Values estimated by a neural network for known or invented materials (not simulated directly)

Compound & Symmetry & Theory & Maximum longitudinal piezoelectric strain coefficient [pC/N] \\
\hline
Ca2LaPN4 & Pmn21 & ML-r2SCAN & 35.5 \\
AcAlMoO6 & P312, no. 149 & ML-r2SCAN & 4.6 \\
CdBeS2 & I-42d, no. 122 & ML-r2SCAN & 1.8 \\
Si2BN & I-42d, no. 122 & ML-r2SCAN & 1.3 \\
Y3AlSe6 & Cmc21, no. 36 & ML-r2SCAN & 1.6 \\
MgP2 & Pna21, no. 33 & ML-r2SCAN & 2.0 \\
Na2ZnGeS4 & Pc, no. 7 & ML-r2SCAN & 13.5 \\
Na2GeTe2Se & Cmc21, no. 36 & ML-r²SCAN+rVV10 and r²SCAN & 9.6 \\
Ag2CdGeO4 & Pc, no. 7 & ML-r2SCAN & 20.6 \\
Ag2GeTe2S & Cmc21, no. 36 & ML-r²SCAN+rVV10 and r²SCAN & 5.0 \\
BaCoRuO6 & P312, no. 149 & ML-r²SCAN+U and HSE06 & 4.2 \\
BiY3Sc4S12 & Pm & ML-r2SCAN & 5.9 \\